# Neural-network predictions for real and hypothetical materials

According to ML-HSE06 on a learned potential's paths, Sr migration by the vacancy mechanism in SrIn2O4 (C2/m) (charge: 2, path: the easiest) has a barrier height for migration of 1.18 eV.